compound & space group & case & functional & remark & result \\
\hline
BaLaZn3Bi2Pd & Cmcm & - & ML-r2SCAN meta-GGA & - & room-temperature resistivity 72 μΩ·cm \\
tetragonal Ca$_{3}$Cu$_{2}$Zn & P4/mmm & - & ML-r2SCAN meta-GGA & - & modulus of rigidity 21.7 GPa \\
Ra2Nb2O7 & C2/m & - & ML-r2SCAN meta-GGA & - & hole mass 2.72 m0 \\
Sr2Mn(TaO4)(Ta2O7) & P21/c & (011) surface, from the bulk band edges & ML-HSE06 hybrid DFT & - & IP 6.60 eV \\
Bi-II & - & dilute Ga impurity & ML-r2SCAN+rVV10 & - & heat of solution with respect to the pure elemental solute 0.42 eV \\
monolayer ZrSe3 on Pt(100) & - & - & ML-r2SCAN+rVV10 with HSE06 band edges & this method failed a lab check & n-type Schottky barrier 0.27 eV \\
triclinic Y$_{4}$Sc$_{2}$Te$_{9}$As$_{24}$ & P$\bar{1}$ & - & ML-r2SCAN+rVV10 & - & formation energy -0.55 eV/atom \\
a-Se$_{0.43}$Te$_{0.3}$As$_{0.23}$Sb$_{0.04}$ & - & - & an ML model of a learned potential & - & density ρ 4.87 g/cm3 \\
orthorhombic SrInAs$_{4}$PdPt & Pnma & - & ML-r2SCAN+rVV10 & - & formation energy -0.62 eV/atom \\
a-Sr$_{0.92}$Te$_{0.08}$O$_{x}$ & - & - & ML-r2SCAN+rVV10 & a learned potential made the glass & density ρ 4.59 g/cm3 \\
orthorhombic La$_{13}$Si$_{2}$Te$_{10}$S & Imm2 & - & ML-r2SCAN+rVV10 & - & modulus of rigidity 30.6 GPa \\
trigonal La$_{8}$Y$_{4}$In$_{2}$CuAu$_{6}$ & P$\bar{3}$1m & - & ML-r2SCAN meta-GGA & - & modulus of rigidity 18.0 GPa \\